Estimated by a model fitted to DFT

{"compound": "CsCl-type LiTl (110) covered by tetragonal V3B2 (201)", "method": "surrogate r2SCAN+rVV10", "work per unit area to separate the interface into two free surfaces [J m⁻²]": 2.36}
{"compound": "tetragonal CdSnP2 (110) covered by orthorhombic Y4C5 (110)", "method": "surrogate r2SCAN+rVV10", "remark": "this method failed a lab check: work of separation", "work per unit area to separate the interface into two free surfaces [J m⁻²]": 1.66}
{"compound": "trigonal Ta2C (0001) covered by orthorhombic RuB2 (110)", "method": "surrogate r2SCAN+rVV10", "work per unit area to separate the interface into two free surfaces [J m⁻²]": 5.76}
{"compound": "cubic C (111) covered by hexagonal Li3P (10-10)", "method": "surrogate r2SCAN+rVV10", "work per unit area to separate the interface into two free surfaces [J m⁻²]": 1.81}
{"compound": "fcc Pd (110) covered by cubic ScPt3 (111)", "method": "surrogate r2SCAN+rVV10", "work per unit area to separate the interface into two free surfaces [J m⁻²]": 3.47}
{"compound": "sulvanite-type Cu3VSe4 (100) covered by orthorhombic Sr3Sn2O7 (100)", "method": "surrogate r2SCAN+rVV10", "work per unit area to separate the interface into two free surfaces [J m⁻²]": 0.95}
{"compound": "tetragonal Cu2WS4 (001) covered by hexagonal Mg (0001)", "method": "surrogate r2SCAN+rVV10", "remark": "this method failed a lab check: work of separation", "work per unit area to separate the interface into two free surfaces [J m⁻²]": 0.46}
{"compound": "hexagonal Mg3BN3 (10-10) covered by cubic SrTl (110)", "method": "surrogate r2SCAN+rVV10", "remark": "this method failed a lab check: work of separation", "work per unit area to separate the interface into two free surfaces [J m⁻²]": 1.14}
{"compound": "P63/mmc Zr(0001) on P-4m2 AlGaAs2(100) [zincblende (110)]", "method": "surrogate r2SCAN+rVV10", "remark": "this method failed a lab check: work of separation", "work per unit area to separate the interface into two free surfaces [J m⁻²]": 2.65}
{"compound": "cubic ZrMo2 (100) covered by cubic TiRu (100)", "method": "surrogate r2SCAN+rVV10", "work per unit area to separate the interface into two free surfaces [J m⁻²]": 4.76}
{"compound": "tetragonal CaMoO4 (001) covered by antiperovskite K3OI (100)", "method": "surrogate r2SCAN+rVV10", "work per unit area to separate the interface into two free surfaces [J m⁻²]": 1.18}
{"compound": "bcc Ta (100) covered by MoSi2-type TaNi2 (001)", "method": "surrogate r2SCAN+rVV10", "work per unit area to separate the interface into two free surfaces [J m⁻²]": 4.73}
{"compound": "trigonal HfSe2 (0001) covered by delafossite PtCoO2 (0001)", "method": "surrogate r2SCAN+rVV10", "remark": "this method failed a lab check: work of separation", "work per unit area to separate the interface into two free surfaces [J m⁻²]": 2.18}
{"compound": "Ruddlesden-Popper Ca3Ti2O7 (100) covered by cubic MgAg (100)", "method": "surrogate r2SCAN+rVV10", "remark": "this method failed a lab check: work of separation", "work per unit area to separate the interface into two free surfaces [J m⁻²]": 1.21}
{"compound": "Fd-3m ZrW2(100) on P21/c LaTaO4(100)", "method": "surrogate r2SCAN+rVV10", "remark": "this method failed a lab check: work of separation", "work per unit area to separate the interface into two free surfaces [J m⁻²]": 1.59}
{"compound": "zircon-type TaBO4 (100) covered by hexagonal InN (11-20)", "method": "surrogate r2SCAN+rVV10", "work per unit area to separate the interface into two free surfaces [J m⁻²]": 1.12}
{"compound": "Pnma SrNbO3(100) on P-4m2 AlInP2(112) [zincblende (110)]", "method": "surrogate r2SCAN+rVV10", "remark": "this method failed a lab check: work of separation", "work per unit area to separate the interface into two free surfaces [J m⁻²]": 1.73}
{"compound": "tetragonal AlGaAs2 (100) [zincblende (110)] covered by hexagonal PtSb (10-10)", "method": "surrogate r2SCAN+rVV10", "remark": "this method failed a lab check: work of separation", "work per unit area to separate the interface into two free surfaces [J m⁻²]": 1.41}
{"compound": "bcc Na (110) covered by rhombohedral Zr3O (10-11)", "method": "surrogate r2SCAN+rVV10", "work per unit area to separate the interface into two free surfaces [J m⁻²]": 1.07}
{"compound": "cubic Li3Sb (110) covered by cubic HfW2 (111)", "method": "surrogate r2SCAN+rVV10", "remark": "this method failed a lab check: work of separation", "work per unit area to separate the interface into two free surfaces [J m⁻²]": 2.29}
{"compound": "cubic Ge (111) covered by hexagonal Nb3S4 (10-10)", "method": "surrogate r2SCAN+rVV10", "remark": "this method failed a lab check: work of separation", "work per unit area to separate the interface into two free surfaces [J m⁻²]": 1.48}
{"compound": "α-Ti3SiC2 (0001) covered by cubic LaS (100)", "method": "surrogate r2SCAN+rVV10", "work per unit area to separate the interface into two free surfaces [J m⁻²]": 2.04}
{"compound": "cubic MgAl2O4 (110) covered by AuCu3-type TmIn3 (110)", "method": "surrogate r2SCAN+rVV10", "remark": "this method failed a lab check: work of separation", "work per unit area to separate the interface into two free surfaces [J m⁻²]": 1.43}
{"compound": "Ni(001) on Sc-ended ScB2(0001) (aluminium diboride structure)", "method": "surrogate r2SCAN+rVV10", "remark": "this method has passed no lab check, and failed one on pairs that react", "reversible work per unit area to separate the interface into two free surfaces [J m⁻²]": 4.49}